Values estimated by a neural network for real and hypothetical materials (not calculations):

Compound  Symmetry  System  Theory  Remark  Result
monoclinic RhCuLi$_2$O$_4$  P2/m  -  ML-r2SCAN meta-GGA  -  highest plasma frequency 2.23 eV
trigonal SnScKF$_6$  P312  -  ML-r2SCAN meta-GGA  -  volume 17.9 Å³ per atom
monoclinic TmBiBa$_2$O$_6$  P2$_1$/c  -  ML-r2SCAN+rVV10  4f moments left out  magnetic moment 0.000 μB per atom
monoclinic LuNaF$_4$  P2$_1$/m  -  ML-r2SCAN meta-GGA  -  Poisson ratio 0.295
RuAl(110) coating on FeB-type ZrSi(210)  -  -  ML-r2SCAN+rVV10  this method failed a lab check  contact angle 69 degrees
orthorhombic SiGeO$_4$(110) surface  Cmmm  from the bulk band edges  ML-HSE06 hybrid DFT  -  electron affinity 4.75 eV
MnCu8SnPd  R-3  -  ML-r2SCAN meta-GGA  -  mean interband ε2 from 800 to 2500 nm 46.1
orthorhombic Ca$_2$Sr$_2$Cd$_2$H$_7$Cl$_4$F  Pmm2  -  ML-r2SCAN meta-GGA  -  magnetic moment 0.000 μB per atom
YScSe3  P3m1  at 300 K  ML-r2SCAN+rVV10  -  lattice thermal diffusivity 2.74 mm²/s
triclinic Si$_{13}$H$_4$F$_5$Pd  P-1  -  ML-r2SCAN+rVV10  -  volume 17.3 Å³ per atom
triclinic V$_5$ZrAg$_2$Te$_8$  P-1  -  ML-r2SCAN shifted to the HSE06 gap  -  direct absorption at 589 nm 29.9 per μm
C16H14CaF2O4  C2/c  -  ML-r2SCAN+rVV10 shifted to the HSE06 gap  -  refractive index at long wavelengths 1.70